Neural-network predictions for possibly hypothetical materials (not first-principles results).

ML-r²SCAN+D4 predicts that Er5Ta6BS8 [I4/mmm] has a formation energy of -1.53 eV per atom.

ML-HSE06 gives a-Se-Te-Ge-Ga-Si (20 at.% Te, 16 at.% Ge, 6 at.% Ga and 4 at.% Si, balance Se) (remark: a learned potential made the glass) an estimated Eg excluding tail states of 1.91 eV.

ML-r²SCAN with HSE06 band edges gives a Cr dopant on a Ta site (CrTa) in Ca2GaTaO6 [No. 87] (remark: further charges may be stable) a (0/-1) CTL above the VBM of 1.97 eV.

ML-r2SCAN predicts that Nb4NiGa [No. 124] has an incompressibility of 190 GPa.

ML-r2SCAN gives the (211) surface of Sr2BeSeO6 [No. 225] a valence band maximum below the vacuum level of 5.58 eV.

ML-r2SCAN gives Al8Ir2In [No. 8] a free-carrier plasma frequency of 3.97 eV.

ML-r²SCAN with HSE06 band edges predicts that a P dopant on a N site (PN) in GeH3C6N3 [No. 227] (in the growth regime where the defect forms most readily) (remark: further charges may be stable) has an energy of defect formation with the Fermi level at the gap centre of 2.71 eV.

ML-r2SCAN gives a neutral N-site vacancy (VN) in Zr5NpTiZn3N12 [No. 157] (N-rich chemical potentials) an E_form of 1.30 eV.

ML-r²SCAN+rVV10, quasi-harmonic to first order predicts that Ag2MnGeS4 [No. 33] has a mean linear thermal expansion coefficient at 300 K from r2SCAN of 6.9 ×10⁻⁶ K⁻¹.

ML-r²SCAN+rVV10 predicts that amorphous Si62La38 oxynitride with 55% N (remark: a learned potential made the glass) has a mass density of 4.54 g/cm³.

ML-r²SCAN+rVV10 predicts that a-Te-In-Ge (33 at.% In and 9 at.% Ge, balance Te) (remark: a learned potential made the glass) has an elastic modulus of 27.0 GPa.

an ML model of the study of adsorption in HSE06+D4 (starting from r²SCAN+rVV10's structures) gives the (010) surface of Ag3SbSe4 [Pmn21] an adsorption energy of sulfur from HSE06 with the D4 dispersion correction of 0.96 eV.

ML-r²SCAN with HSE06 band edges gives interstitial H (H_i) in Mg3PON3 [No. 31] (in the growth regime where the defect forms most readily) (remark: further charges may be stable) an energy of defect formation with the Fermi level at the gap centre of 1.70 eV.

ML-r²SCAN+rVV10 predicts that the (112) surface of BaSrHfS4 [I4mm] has a valence band maximum below the vacuum level of 5.33 eV.

ML-r²SCAN+rVV10 predicts that CAS2 (CaAl2Si2O8) [No. 147] has a shear modulus of elasticity of 45.4 GPa.

ML-HSEsol predicts that Ga7In8GeAs16 [P1] has an estimated energy gap of 0.00 eV.